Estimates for ideal, clean interfaces

With ML-predicted r²SCAN+rVV10, we obtain for P6<sub>3</sub>/mmc PtSb (10-10) on top of P6<sub>3</sub>/mmc Ti<sub>2</sub>AlC (0001) an interfacial work of separation of 3.5 J m⁻².
Calculations on Pnma BaCl<sub>2</sub> (001) on top of R-3m RbYS<sub>2</sub> (10-14) with ML-predicted r²SCAN+rVV10 yield an interfacial work of separation of 0.46 J m⁻².
Calculations on CuZn(110) on HfC(110) (rock salt structure) with ML-predicted r²SCAN+rVV10 (remark: this method has passed no lab check, and failed one on pairs that react) yield an interfacial work of separation of 3.47 J m⁻².
Calculations on Fm-3m Cu (111) on top of Fm-3m AcH<sub>2</sub> (111) with ML-predicted r²SCAN+rVV10 yield an interfacial work of separation of 2.01 J m⁻².
Calculations on Al(001) on B-ended Ta2B(001) (CuAl2 structure) with ML-predicted r²SCAN+rVV10 (remark: this method has passed no lab check, and failed one on pairs that react) yield an interfacial work of separation of 3.43 J m⁻².
With ML-predicted r²SCAN+rVV10, we obtain for P2<sub>1</sub>/m MoTe<sub>2</sub> (001) on top of P-3m1 PtS<sub>2</sub> (0001) (remark: this method failed a lab check: work of separation) an interfacial work of separation of 0.32 J m⁻².
Calculations on Cmcm Pd<sub>3</sub>S (111) on top of R-3m Bi<sub>2</sub>Te<sub>3</sub> (0001) with ML-predicted r²SCAN+rVV10 (remark: this method failed a lab check: work of separation) yield an interfacial work of separation of 1.4 J m⁻².
With ML-predicted r²SCAN+rVV10, we obtain for P6<sub>3</sub>/mmc Ru (10-10) on top of P4<sub>2</sub>/n Zr<sub>3</sub>Ge (100) an interfacial work of separation of 4.79 J m⁻².
With ML-predicted r²SCAN+rVV10, we obtain for a Ti (0001) coating on Hf-terminated SrHfO<sub>3</sub> (010) (remark: this method failed a lab check: a work of adhesion's change between two substrates) an interfacial work of separation of 2.35 J m⁻².
With ML-predicted r²SCAN+rVV10, we obtain for P-3m1 Pr<sub>2</sub>O<sub>2</sub>S (01-11) on top of P4/nmm LaCuOS (102) an interfacial work of separation of 1.01 J m⁻².
Calculations on a Pb (001) coating on AlF<sub>3</sub> (11−20) with ML-predicted r²SCAN+rVV10 (remark: this method failed a lab check: a work of adhesion's change between two substrates) yield an interfacial work of separation of 0.27 J m⁻².
With ML-predicted r²SCAN+rVV10, we obtain for C2/m Ni<sub>3</sub>Sn<sub>4</sub> (001) on top of I4/mcm Hf<sub>2</sub>Si (001) an interfacial work of separation of 3.76 J m⁻².
With ML-predicted r²SCAN+rVV10, we obtain for Fm-3m DyH<sub>2</sub> (110) on top of Pmmn Cu<sub>3</sub>Ge (100) an interfacial work of separation of 1.68 J m⁻².
Calculations on Pm-3m FeCo(110) on Pmn21 Cu3PSe4(110) with ML-predicted r²SCAN+rVV10 (remark: this method failed a lab check: work of separation) yield an interfacial work of separation of 2.02 J m⁻².
Calculations on Pm-3m LaMg (110) on top of P2<sub>1</sub>/c Ca<sub>3</sub>WO<sub>6</sub> (001) with ML-predicted r²SCAN+rVV10 (remark: this method failed a lab check: work of separation) yield an interfacial work of separation of 1.36 J m⁻².
With ML-predicted r²SCAN+rVV10, we obtain for Cmce CoGe<sub>2</sub> (110) on top of I-42d MgGeAs<sub>2</sub> (100) (remark: this method failed a lab check: work of separation) an interfacial work of separation of 1.96 J m⁻².